Estimates for ideal, clean interfaces

Zr5Te6(10-11) on top of Au(110)
functional: ML-estimated r2SCAN+rVV10
interface separation energy: 1.6 J m⁻²